These calculated values have been blurred a little, so none is exact

{"compound": "monoclinic HfO2", "system": "C_O-Lu_Hf associate", "method": "approximate HSE06 hybrid DFT", "association energy for C_O (q = +4) + Lu_Hf (q = -1) → (C_O-Lu_Hf) (q = +3) (energy cost of separating the pair) [eV]": 0.97}